| formula | space group | case | method | result |
|---|---|---|---|---|
| titanium containing dissolved strontium at 500 kelvin | - | - | ML-r2SCAN meta-GGA | free energy of segregation to grain boundaries -0.50 eV |
| Sr3Tm2Ge3O12 | Ia-3d, cubic | (110) surface | ML-RPBE | adsorption energy of C by RPBE 3.85 eV |
| CuAlCr4Se8 | P3m1 | - | ML-r²SCAN+rVV10 | bulk modulus 80 GPa |
| strontium calcium silicide SrCaSi | Pnma, orthorhombic | - | ML-HSE06 hybrid DFT | estimated band gap 0.87 eV |